ML-r²SCAN gives Cd$_4$OSe$_3$ [#215] an ε$_{elec}$ from r2SCAN of 7.17. ML-r²SCAN+rVV10 gives YIr$_2$(100) (Fd$\bar{3}$m)/xenon tetrafluoride (10$\bar{2}$) (P2$_1$/c) (remark: this method failed a lab check) an ideal work of separation of 5.45 J/m^2. ML-r²SCAN with HSE06 band edges predicts that O vacancy in ZrMo8O26 [P-1] (in the growth that favours it most) (remark: further charges may be stable) has a formation energy with the Fermi level at midgap of -0.91 eV. ML-r²SCAN predicts that Sr$_3$Ca$_3$U$_2$Ga$_5$Fe$_2$Pt$_3$ [#8] has a plasma frequency ω$_p$ of 1.74 eV. ML-r²SCAN gives Cd3Cu4Ru8F3 [P3m1] a ΔH$_f$ of -0.39 eV per atom. ML-r²SCAN predicts that Zr2Ni2P3 [C2/m] has a B$_0$ of 157 GPa. ML-RPBE predicts that the (210) ZrSi surface [#62] has a DFT-RPBE adsorption energy E$_{ads}$ of O of -1.23 eV. ML-r²SCAN+rVV10 predicts that La$_3$SnS$_2$ [#12] has a predicted E$_{gap}$ of 0.00 eV. ML-r²SCAN predicts that Mo$_3$Ga in contact with a-ZrO$_2$ (remark: a learned potential made the glass) has an unrelaxed W$_{ad}$ of 1.81 J/m^2. ML-r²SCAN+rVV10 gives Ta$_{18.6}$Sc$_{15.2}$O$_{59.5}$N$_{6.6}$ glass (remark: a learned potential made the glass) a Young's modulus (Y) of 121 GPa. ML-HSE06 with spin–orbit coupling predicts that the interface of Hg$_{0.125}$Zn$_{0.8125}$Mg$_{0.0625}$Se with aluminum phosphide, pseudomorphic on GaAs(110) (remark: this method failed a lab check) has a valence band discontinuity ΔE$_v$ (positive if higher in Hg$_{0.125}$Zn$_{0.8125}$Mg$_{0.0625}$Se) of 0.04 eV. ML-r²SCAN gives the (010) surface of Na3Ca2US6 [P1] a H adsorption energy (r2SCAN) of 0.22 eV. ML-r²SCAN predicts that amorphous SiO2/HfO2 with an oxide layer of 50% Po and 50% U (remark: a learned potential made the glass; this method failed a lab check; the HfO2 is largely crystalline) has a V$_{th}$ shift of -0.685 V. ML-r²SCAN predicts that the (11$\bar{2}$0) Ag$_4$Bi$_4$Te$_3$Se$_2$S$_3$ surface [#160] has a H adsorption energy (r2SCAN) of 0.36 eV. ML-r²SCAN gives the interchange of one Cu atom and one Ni atom in Ni$_{15}$CuAl$_4$ [#123] (charge: 0) a total energy change on exchanging the positions of two nearby atoms of -0.18 eV. ML-r²SCAN gives Mn at infinite dilution in β-Ca a solution energy E$_{sol}$ (elemental solute reference) of 0.73 eV.